Machine-learning estimates, not calculations

[surrogate HSE06] zinc-blende GaP, complex of As at a site normally held by Ga and one Mn atom in place of a host Ga atom at nearest-neighbour separation: association energy for As_Ga(+2) + Mn_Ga(-1) → As_Ga–Mn_Ga(+1) = 0.79 eV
[ML-predicted HSE06] c-BN, F at a N site paired with Ga on the B site: reaction energy gain for F_N(-1) + Ga_B(0) → F_N–Ga_B(-1) = 2.32 eV
[ML-estimated HSE06] zinc-blende AlAs (space group F-43m), interstitial Li next to the O_As substitutional defect: complex binding energy with E_F at the valence band's top = -0.18 eV
[ML-estimated HSE06] cubic Y2O3, single Fe interstitial with an interstitial O atom as its nearest neighbour: complex binding energy, Fe_i(+2) + O_i(-2) → Fe_i–O_i(0) = 1.68 eV
[ML-predicted HSE06] bulk 2H-MoS2, Nb_Mo substitutional defect paired with Mn at an interstitial site at nearest-neighbour distance: energy lowering upon pairing, Nb_Mo(-1) + Mn_i(+2) → Nb_Mo–Mn_i(+1) = 0.98 eV
[surrogate HSE06] monoclinic HfO2, nearest-neighbor pair of a Mn atom occupying a Hf site and C at a Hf site: energy gain upon C_Hf(0) + Mn_Hf(-1) → C_Hf–Mn_Hf(-1) = 0.67 eV
[surrogate HSE06] monoclinic ZrO2, Mg on Zr's site next to interstitial Zr: binding energy (positive if they attract) (Mg_Zr(-2) + Zr_i(+2) → Mg_Zr–Zr_i(0)) = 1.76 eV
[estimated HSE06] zinc-blende ZnSe, nearest-neighbor pair of a missing Zn atom and C substituting for Se: reaction energy gain for C_Se(-1) + v_Zn(-2) → C_Se–v_Zn(-3) = -0.83 eV